{"formula": "tetragonal MgF₂ (magnesium difluoride)", "sg": "P4₂/mnm", "xc": "ML-r²SCAN+rVV10", "electron effective mass [electron masses]": 0.53}
{"formula": "rhombohedral Nb₄Na₂O₁₁", "sg": "R3̄c", "xc": "ML-DFT (r2SCAN)", "electron effective mass [electron masses]": 1.98}
{"formula": "monoclinic Sc₂Mg₂O₅", "sg": "C2/m", "xc": "ML-DFT (r2SCAN)", "electron effective mass [electron masses]": 1.29}
{"formula": "KAuBr4", "sg": "P21/c", "xc": "ML-r²SCAN+rVV10", "electron effective mass [electron masses]": 1.39}
{"formula": "Nb2Te9", "sg": "P-1", "xc": "ML-r²SCAN+rVV10", "electron effective mass [electron masses]": 0.99}
{"formula": "orthorhombic Sn₃InCs₁₈As₂P₉", "sg": "Ibam", "xc": "ML-DFT (r2SCAN)", "electron effective mass [electron masses]": 0.48}
{"formula": "orthorhombic CaNaAsSe₄", "sg": "Pna2₁", "xc": "ML-DFT (r2SCAN)", "electron effective mass [electron masses]": 0.77}
{"formula": "monoclinic Mn₂CoBiO₆", "sg": "P2₁/c", "xc": "ML-r²SCAN+U", "electron effective mass [electron masses]": 1.77}
{"formula": "monoclinic SrF₃", "sg": "P2₁/m", "xc": "ML-DFT (r2SCAN)", "electron effective mass [electron masses]": 9.0}
{"formula": "orthorhombic AgRb₂P", "sg": "Cmcm", "xc": "ML-r²SCAN+rVV10", "electron effective mass [electron masses]": 0.38}
{"formula": "monoclinic SnHgSrS₄", "sg": "P2", "xc": "ML-r²SCAN+rVV10", "electron effective mass [electron masses]": 0.40}
{"formula": "monoclinic KLiPO₃F·H₂O", "sg": "P2₁/c", "xc": "ML-DFT (r2SCAN)", "electron effective mass [electron masses]": 0.56}
{"formula": "monoclinic B₁₆Cl₁₂I₂N₄", "sg": "P2₁/c", "xc": "ML-r²SCAN+rVV10", "electron effective mass [electron masses]": 3.4}
{"formula": "orthorhombic C₁₂H₁₇ClN₃O₆", "sg": "Fdd2", "xc": "ML-r²SCAN+rVV10", "electron effective mass [electron masses]": 12.5}
{"formula": "triclinic C₁₆H₁₄N₂NiO₅", "sg": "P1̄", "xc": "ML-r²SCAN+rVV10", "electron effective mass [electron masses]": 5.9}
{"formula": "Li3Sr2US6", "sg": "C2/m", "xc": "ML-r²SCAN+rVV10, without spin-orbit coupling, over all directions", "electron effective mass [electron masses]": 7.4}
{"formula": "La3AlGa4Te8", "sg": "Cmce", "xc": "ML-r²SCAN+rVV10", "electron effective mass [electron masses]": 0.48}
{"formula": "orthorhombic K₂Si₂O₅ (dipotassium disilicate)", "sg": "Pbam", "xc": "ML-DFT (r2SCAN)", "electron effective mass [electron masses]": 0.51}
{"formula": "KRbSn2Se4S2", "sg": "I212121", "xc": "ML-r²SCAN+rVV10", "electron effective mass [electron masses]": 0.59}
{"formula": "trigonal YLiTe₂", "sg": "P3̄m1", "xc": "ML-r²SCAN+rVV10, without spin-orbit coupling, over all directions", "electron effective mass [electron masses]": 0.45}
{"formula": "trigonal Ti₄Ag₂O₉", "sg": "P3̄c1", "xc": "ML-DFT (r2SCAN)", "electron effective mass [electron masses]": 3.6}
{"formula": "monoclinic Ni₇Co₈MgNa₈F₄₈", "sg": "C2/c", "xc": "ML-r²SCAN+U", "electron effective mass [electron masses]": 37}
{"formula": "triclinic Na₂CuPS₄", "sg": "P1", "xc": "ML-DFT (r2SCAN)", "electron effective mass [electron masses]": 1.17}
{"formula": "orthorhombic Al₂SiO₄F₂", "sg": "Pnma", "xc": "ML-DFT (r2SCAN)", "electron effective mass [electron masses]": 0.47}
{"formula": "Cs4K3MnP2Se9S4", "sg": "P4", "xc": "ML-r²SCAN+rVV10", "electron effective mass [electron masses]": 4.2}
{"formula": "triclinic SnAg₂BaTeS₃", "sg": "P1", "xc": "ML-r²SCAN+rVV10", "electron effective mass [electron masses]": 0.34}
{"formula": "HgMnBr3", "sg": "C2/m", "xc": "ML-r²SCAN+rVV10", "electron effective mass [electron masses]": 1.13}
{"formula": "Sr7CeN6", "sg": "Pbcn", "xc": "ML-DFT (r2SCAN)", "electron effective mass [electron masses]": 0.71}
{"formula": "monoclinic C₃H₉BrOSi", "sg": "P2₁/c", "xc": "ML-r²SCAN+rVV10", "electron effective mass [electron masses]": 0.91}
{"formula": "K2Be2Ge3O9", "sg": "P21/c", "xc": "ML-DFT (r2SCAN)", "electron effective mass [electron masses]": 0.50}
{"formula": "rhombohedral Al₇Se₁₀", "sg": "R32", "xc": "ML-r²SCAN+rVV10", "electron effective mass [electron masses]": 0.86}
{"formula": "monoclinic PtMoBi₂Ni₃O₁₂", "sg": "P2₁/c", "xc": "ML-r²SCAN+U", "electron effective mass [electron masses]": 2.09}